Crystal	Symmetry	Case	Method	Surface energy [J/m²]
hexagonal tantalum antimonide (TaSb)	P6̄m2, #187	(303̄1)-oriented surface	ML-GGA-PBEsol	1.68